Surrogate-model predictions

Calculations on H_i-Li_i in wurtzite gallium(III) nitride [P63mc] with surrogate HSE06 yield a binding energy of the complex (positive means attraction) for Fermi level at the valence band maximum of -0.23 eV.

With surrogate HSE06, we obtain for V_O-Ni_i in monoclinic zirconium dioxide [P21/c] (remark: shallow levels aren't counted) an ε(3+/2+) − E_v of 2.33 eV.

Calculations on Ru_Si-H_i in 4H-silicon carbide [P63mc] with ML-HSE06 yield a binding energy of the complex (positive means attraction) for Ru_Si^{2+} + H_i^{+} → (Ru_Si–H_i)^{3+} of -0.67 eV.

With ML-r2SCAN, we obtain for Ta interstitial migration in bixbyite indium(III) oxide (+2 charge state) a migration barrier of 1.86 eV.

Calculations on V_Hf-N_i in monoclinic hafnia [P21/c] with ML-HSE06 (remark: shallow levels aren't counted) yield an ε(-/2-) − E_v of 2.12 eV.

With ML-predicted HSE06, we obtain for Fe_Al-Zr_Al in wurtzite aluminum nitride [P63mc] a binding energy of the complex (positive means attraction) for Fermi level at the valence band maximum of -0.32 eV.

With ML-HSE06, we obtain for Ag_Ga-In_Ga in β-gallium(III) oxide [C2/m] a binding energy of the complex (positive means attraction) for neutral defects of 0.03 eV.

With ML-predicted HSE06, we obtain for Ca on Al's site next to interstitial Mn in alpha-Al2O3 [R-3c] (remark: shallow levels aren't counted) an ε(3+/2+) − E_v of 0.96 eV.